Estimates, from a fitted model

# ML-estimated resistivity [μΩ cm]; ML-estimated thermal conductivity [W/(m K)]; ML-estimated enthalpy of formation [eV/atom]; ML-estimated atomic volume [Å³ per atom]; ML-estimated linear thermal expansion coefficient [10⁻⁶/K]
Hf4Pd2S: 268 2.0 -0.9 18.40 9
AgGe: 25.9 29 0.09 18.53 19
CCo₃Ni₃: 41.1 16 0.02 10.12 11
cubic C₇Rh₃ (Im3̄m): 86 34 0.37 10.16 6.0
Ag₄CeCu: 35.5 22 -0.13 19.16 17
Mg3Cd2: 12.2 61 -0.09 21.7 26
rhombohedral Bi₃Ge₄ (R3̄m): 117 7.6 0.02 26.3 13
tetragonal Cu₂Nd₂Pd (P4/mbm): 76 11 -0.45 21.1 15